Approximate values: calculated results with some random noise added.

The approximate r²SCAN number for the GB segregation energy at the energetically preferred site of the Se impurity in Al at T = 600 K is -1.27 eV.
Approximate r²SCAN puts the binding energy of the complex for (Al_Hf-V_O) (q = -3) formed from Al_Hf (q = -1) + V_O (q = -2) (energy cost of separating the pair) for Al_Hf-V_O in o-hafnium oxide (No. 29) at -0.08 eV.
In this work, the φBp for Pnma ZrPtGe(001) on Pmn21 Cu2CdSiSe4(010) (remark: this method failed a lab check: a barrier's change between two metals on one substrate) at the approximate r2SCAN+rVV10 with HSE06 band edges level is about 0.42 eV.
The predicted binding energy of the complex for neutral pair from neutral constituents (energy cost of separating the pair) for Li_Zn-V_O in IGZO (InGaZnO4) (No. 10, ordered alloy), using approximate HSE, is 2.88 eV.
Using approximate r2SCAN+rVV10, we find that the separation work for a chalcopyrite CuAlTe2(001)/monoclinic Li3TaO4(001) junction is about 0.5 J/m².
The site energy w.r.t. the main interface site (substitutional, 1st Ge atomic layer) obtained with approximate HSE for N in place of Ge at the interface of GaAs on Ge(110) (1.46×10¹⁴ per cm²) is about 0.07 eV.
Result for the 2D heterostructure WSeTe/ZrSSe (remark: unreliable, as it has next to no gap), approximate r2SCAN+rVV10 with HSE06 band edges level, conduction band step from the bottom layer to the top layer: about 1.42 eV.
Property: ΔE_seg (bulk reference); system: the Ga-on-Si defect in atomic layer 2 (site 1, next to 4 Si atoms) of the Si/amorphous Ti0.50Si0.50 junction, sample 14; approximate HSE06+SOC value: -1.20 eV.
For reference, the approximate r2SCAN with hybrid band edges conduction band step from the semiconductor to the insulator for B0.7Sr0.3O1.35 on top of 4H-SiC (remark: a learned potential made the glass; this method failed a lab check: barrier for electrons) is 1.2 eV.
Question: For a Sr0.5Ca0.5HfO3/LaSc0.5In0.5O3 heterostructure, pseudomorphic on Sr0.5Ca0.5HfO3(001) (remark: this method failed a lab check: barrier for electrons), what is the conduction band step from the first layer to the second layer in approximate dielectric-dependent hybrid+SOC? Answer: 0.6 eV.
Approximate HSE06+SOC puts the valence band step from the second layer to the first layer for a MgSe/Zn0.9375Mg0.0625Se0.25Te0.75 heterostructure, pseudomorphic on InP(001) at about -1.59 eV.
With exchange and correlation described by approximate r2SCAN+rVV10, the separation work for a tetragonal FeGa3(001)/tetragonal Rb2HgO2(001) junction is about 0.6 J/m².
The entry for the GaAs/Ge(110) heterointerface records the approximate HSE valence band step from Ge to GaAs as -0.72 eV.
The interfacial segregation energy relative to bulk Si0.25Ge0.75 that approximate HSE assigns to Ge on (001)-oriented Si0.25Ge0.75 with S occupying Ge or Si lattice sites at the interface (1.59×10¹⁴ cm⁻²) (remark: the alloy is an ordered stand-in) is about -0.02 eV.
